PrYSe3 (space group No. 62) by ML-r²SCAN+rVV10 → average phonon frequency 134 cm-1